Surrogate-model predictions

TaB (010) [Cmcm]/SnO₂ (100) [P4₂/mnm] stack; ML-r2SCAN+rVV10 (remark: this method failed a lab check: work of separation); work of separation W_sep 4.25 J/m^2